Q: What does ML-r²SCAN give for La6Al2N [#225]?
A: The mean interband ε2 from 800 to 2500 nm is 37.0.

Task: estimate the ML-r²SCAN result for LaVZn [#198].
Answer: mean interband ε2 from 800 to 2500 nm 46.1

Task: estimate the ML-r²SCAN result for Ba2Pd5P [#107].
Answer: mean interband ε2 from 800 to 2500 nm 15.8

Q: What does ML-r²SCAN give for Zr2ScMgC [#123]?
A: The mean interband ε2 from 800 to 2500 nm is 16.4.